Surrogate-model predictions

estimated HSE06 run on beta-Ga2O3 (space group C2/m), Y on Ga's site next to Zn on Ga's site (remark: shallow levels aren't counted) finished: (+1/0) charge transition level below the CBM = 3.51 eV
surrogate r2SCAN run on silica (SiO₂) (space group #154), interstitial phosphorus (Pᵢ) diffusion, α-quartz, net charge +5 finished: migration barrier = 1.94 eV
ML-predicted r2SCAN run on lithium tantalate (LiTaO₃) (space group #161), interstitial hydrogen (Hᵢ) diffusion, rhombohedral, singly negative finished: migration barrier = 0.74 eV
ML-estimated HSE06 run on β-silicon carbide, iron-bismuth pair (Feᵢ–Bi_Si) finished: pair binding energy (positive means attraction) for Bi_Si⁺¹ + Feᵢ⁺¹ ⇌ (Bi_Si–Feᵢ)⁺² = -0.49 eV
ML-HSE06 run on HfO2 (space group Pca21), Al on Hf's site next to interstitial O (remark: shallow levels aren't counted) finished: (+2/+1) charge transition level below the CBM = 5.39 eV
ML-estimated HSE06 run on 2H-WSe2 (space group P63/mmc), Ti on W's site next to interstitial Ni (remark: shallow levels aren't counted) finished: (0/-1) charge transition level above the VBM = 0.41 eV
ML-predicted r2SCAN run on calcium fluoride (CaF₂) (space group #225), vacancy-assisted diffusion of substitutional tellurium on fluorine sites, fluorite-type, net charge 0 finished: migration barrier = 2.41 eV
ML-HSE06 run on aluminum nitride (AlN), tin-boron pair (Sn_Al–B_Al) finished: pair binding energy (positive means attraction) for B_Al⁰ + Sn_Al⁻¹ ⇌ (B_Al–Sn_Al)⁻¹ = 0.72 eV